Calculated results with some random noise added

alpha-quartz SiO2, single Zr atom replacing Si as a nearest neighbour of the K interstitial / approximate HSE06 (remark: the host may rearrange around Zr_Si–K_i(-1); Zr_Si–K_i(-1) may not be converged) / ε(+1/-1) − E_V 6.68 eV
rutile SnO2 in P42/mnm, carbon substituting for oxygen / approximate HSE06 / transition level above valence band (+2/-1) 2.43 eV
bulk hexagonal BN, complex of an Al_B substitution and carbon on the nitrogen site / approximate HSE06 / thermodynamic +1/0 level above the valence band 1.01 eV
hexagonal La2O3, nearest-neighbour pair of the N-on-O substitution and a vacancy on the La sublattice / approximate HSE06 / thermodynamic +2/+1 level above the valence band 2.15 eV
monoclinic HfO2, Lu on Hf's site next to Ti on Hf's site / approximate HSE06 / (+2/+1) level measured from the valence band maximum 0.37 eV
zircon, ZrSiO4, vacancy on the Zr site / approximate HSE06 (remark: the host may rearrange around v_Zr(+1); a lower state of v_Zr(+1) may be missing; the host may rearrange around v_Zr(0)) / thermodynamic charge transition level (+1/0) from the valence band 1.22 eV
4H-SiC, F on C's site / approximate HSE06 / transition level for 0/-1 relative to the VBM 2.92 eV